{"formula": "Zr2V2Mo5C2N9", "sg": "P-62m, hexagonal", "case": "(10-10) surface", "xc": "ML-RPBE", "adsorption energy of atomic oxygen at the GGA-RPBE level [eV]": -1.44}
{"formula": "amorphous Pb61Si39 oxide", "xc": "ML-r2SCAN with HSE06's shift", "remark": "a learned potential made the glass; this method failed a lab check", "predicted Eg (Tauc) [eV]": 3.56}
{"formula": "amorphous 65.9GeO2-22Nb2O5-12.2HfO2 (mol%)", "xc": "ML-DFT-r2SCAN", "remark": "a learned potential made the glass", "zero-frequency dielectric constant": 10.5}
{"formula": "CuZn(110) on WSi2(001) (molybdenum disilicide structure)", "xc": "ML-r2SCAN+rVV10", "remark": "this method failed a lab check", "reversible work per unit area to separate the interface into two free surfaces [J/m2]": 2.85}
{"formula": "zinc metagermanate (ZnGeO3)", "sg": "Ibam, orthorhombic", "case": "(011) surface, from the bulk band edges", "xc": "ML-DFT-HSE06", "valence band maximum below the vacuum level [eV]": 8.93}
{"formula": "Ti3MoN6", "sg": "Cmc21, orthorhombic", "case": "(110) surface", "xc": "ML-DFT-r2SCAN", "γ_surf [J/m2]": 0.86}
{"formula": "ordered Sr0.6Ca0.4YbAsBr", "sg": "Pmmm, orthorhombic", "xc": "ML-DFT-HSE06", "predicted band gap [eV]": 1.18}
{"formula": "Nb6PZn", "sg": "F4132", "case": "(100) surface", "xc": "ML-DFT-r2SCAN", "work function [eV]": 3.92}